Q: What does ML-r2SCAN meta-GGA give for Mg18.8Al12.9Si10O58.2 glass (remark: a learned potential made the glass)?
A: The predicted energy gap including band tails is 4.02 eV.

Task: estimate the ML-HSE06 hybrid DFT result for Ta18La7.3Si6.3O68.5 glass (remark: a learned potential made the glass).
Answer: predicted energy gap including band tails 4.96 eV

Q: What does ML-r2SCAN meta-GGA give for La22.8Si13.1Y1.5O62.6 glass (remark: a learned potential made the glass)?
A: The predicted energy gap including band tails is 4.37 eV.

Task: estimate the ML-r2SCAN meta-GGA result for amorphous Se80Ta20 oxynitride with 33% N (remark: a learned potential made the glass).
Answer: predicted energy gap including band tails 2.11 eV